Learned estimates of DFT results for possibly hypothetical materials.

Sn3Sb2As6 (space group P-3, no. 147); ML-r²SCAN+rVV10; rigidity modulus: 17.6 GPa
V12Al3Zr8Si (space group Amm2, no. 38); ML-r²SCAN; rigidity modulus: 45.8 GPa